ML-r2SCAN with hybrid band edges predicts that amorphous Be0.8Si0.2O1.2 on 4H-SiC (remark: a learned potential made the glass; this method failed a lab check) has a conduction band offset (Be₀.₈Si₀.₂O₁.₂ relative to 4H-SiC) of 2.2 eV.
ML-r2SCAN with hybrid band edges predicts that an a-In₀.₈Hf₀.₂O₁.₆/4H-SiC stack (remark: a learned potential made the glass; this method failed a lab check) has a conduction band offset (In₀.₈Hf₀.₂O₁.₆ relative to 4H-SiC) of -1.8 eV.
ML-r2SCAN with hybrid band edges gives an a-BaO/InAlAs₂ stack (remark: a learned potential made the glass; this method failed a lab check) a conduction band offset (BaO relative to InAlAs₂) of 0.9 eV.
ML-r2SCAN with hybrid band edges gives amorphous Ga0.6Ti0.4O1.7 on In2AsP (remark: a learned potential made the glass; this method failed a lab check) a conduction band offset (Ga₀.₆Ti₀.₄O₁.₇ relative to In₂AsP) of 1.9 eV.
ML-r2SCAN with hybrid band edges predicts that an a-SiO₁.₂₂N₀.₅₂/InGaP₂ stack (remark: a learned potential made the glass; this method failed a lab check) has a conduction band offset (Si₁O₁.₂₂N₀.₅₂ relative to InGaP₂) of 3.3 eV.
ML-r2SCAN with hybrid band edges gives an a-Ga₀.₈Hf₀.₂O₁.₃₇P₀.₁₅/GaN stack (remark: a learned potential made the glass; this method failed a lab check) a conduction band offset (Ga₀.₈Hf₀.₂O₁.₃₇P₀.₁₅ relative to GaN) of 1.0 eV.
ML-r2SCAN with hybrid band edges gives an a-Al₀.₉Ti₀.₁O₁.₅₅/WS₂ monolayer stack (remark: a learned potential made the glass; this method failed a lab check) a conduction band offset (Al₀.₉Ti₀.₁O₁.₅₅ relative to WS₂) of 1.5 eV.
ML-r2SCAN with hybrid band edges predicts that an a-Hf₀.₈Sr₀.₂O₁.₃₁N₀.₃₃/GaN stack (remark: a learned potential made the glass; this method failed a lab check) has a conduction band offset (Hf₀.₈Sr₀.₂O₁.₃₁N₀.₃₃ relative to GaN) of 1.6 eV.
ML-r2SCAN with hybrid band edges gives an a-Be₂Nd₂O₅/GaN stack (remark: a learned potential made the glass; this method failed a lab check; 4f levels left out) a conduction band offset (Be₂Nd₂O₅ relative to GaN) of 1.8 eV.
ML-r2SCAN with hybrid band edges predicts that amorphous Sm0.7Sr0.3O1.35 on 4H-SiC (remark: a learned potential made the glass; this method failed a lab check; 4f levels left out) has a conduction band offset (Sm₀.₇Sr₀.₃O₁.₃₅ relative to 4H-SiC) of -0.5 eV.
ML-r2SCAN with hybrid band edges gives an a-Sc₂Ti₂O₇/InP stack (remark: a learned potential made the glass; this method failed a lab check) a conduction band offset (Sc₂Ti₂O₇ relative to InP) of 1.7 eV.
ML-r2SCAN with hybrid band edges gives an a-Dy₀.₉Ta₀.₁O₁.₆/4H-SiC stack (remark: a learned potential made the glass; this method failed a lab check; 4f levels left out) a conduction band offset (Dy₀.₉Ta₀.₁O₁.₆ relative to 4H-SiC) of 0.0 eV.
ML-r2SCAN with hybrid band edges gives an a-Ga₀.₇Ge₀.₃O₁.₁₆N₀.₁₃/Si stack (remark: a learned potential made the glass; this method failed a lab check) a conduction band offset (Ga₀.₇Ge₀.₃O₁.₁₆N₀.₁₃ relative to Si) of -0.4 eV.
ML-r2SCAN with hybrid band edges gives an a-B₀.₆Y₀.₄O₁.₂₉N₀.₁₄/MoS₂ monolayer stack (remark: a learned potential made the glass; this method failed a lab check) a conduction band offset (B₀.₆Y₀.₄O₁.₂₉N₀.₁₄ relative to MoS₂) of 3.1 eV.
ML-r2SCAN with hybrid band edges predicts that an a-Mg₀.₆Ti₀.₄O₁.₄/4H-SiC stack (remark: a learned potential made the glass; this method failed a lab check) has a conduction band offset (Mg₀.₆Ti₀.₄O₁.₄ relative to 4H-SiC) of 0.0 eV.
ML-r2SCAN with hybrid band edges gives an a-Ho₂Ti₂O₇/InAs stack (remark: a learned potential made the glass; this method failed a lab check; 4f levels left out) a conduction band offset (Ho₂Ti₂O₇ relative to InAs) of 2.6 eV.
ML-r2SCAN with hybrid band edges predicts that an a-La₀.₈Hf₀.₂O₁.₆/4H-SiC stack (remark: a learned potential made the glass; this method failed a lab check) has a conduction band offset (La₀.₈Hf₀.₂O₁.₆ relative to 4H-SiC) of 0.3 eV.
ML-r2SCAN with hybrid band edges gives an a-Zr₀.₇Mg₀.₃O₁.₇/SiGe₃ stack (remark: a learned potential made the glass; this method failed a lab check) a conduction band offset (Zr₀.₇Mg₀.₃O₁.₇ relative to SiGe₃) of 2.1 eV.
ML-r2SCAN with hybrid band edges gives amorphous Al0.9Ca0.1O1.05N0.26 on GaN (remark: a learned potential made the glass; this method failed a lab check) a conduction band offset (Al₀.₉Ca₀.₁O₁.₀₅N₀.₂₆ relative to GaN) of 2.1 eV.
ML-r2SCAN with hybrid band edges predicts that an a-Zr₀.₆Tm₀.₄O₁.₈/MoTe₂ monolayer stack (remark: a learned potential made the glass; this method failed a lab check; 4f levels left out) has a conduction band offset (Zr₀.₆Tm₀.₄O₁.₈ relative to MoTe₂) of 2.0 eV.
ML-r2SCAN with hybrid band edges gives an a-Y₀.₅Lu₀.₅O₀.₃₃N₀.₇₈/GaAs stack (remark: a learned potential made the glass; this method failed a lab check) a conduction band offset (Y₀.₅Lu₀.₅O₀.₃₃N₀.₇₈ relative to GaAs) of 0.7 eV.
ML-r2SCAN with hybrid band edges gives an a-Hf₀.₉Tb₀.₁O₁.₉₅/InP stack (remark: a learned potential made the glass; this method failed a lab check; 4f levels left out) a conduction band offset (Hf₀.₉Tb₀.₁O₁.₉₅ relative to InP) of 2.6 eV.
ML-r2SCAN with hybrid band edges gives an a-Mg₀.₆Lu₀.₄O₁.₀₃N₀.₁₁/4H-SiC stack (remark: a learned potential made the glass; this method failed a lab check) a conduction band offset (Mg₀.₆Lu₀.₄O₁.₀₃N₀.₁₁ relative to 4H-SiC) of -0.2 eV.
ML-r2SCAN with hybrid band edges gives amorphous ErTaO4 on Ge (remark: a learned potential made the glass; this method failed a lab check; 4f levels left out) a conduction band offset (ErTaO₄ relative to Ge) of 2.3 eV.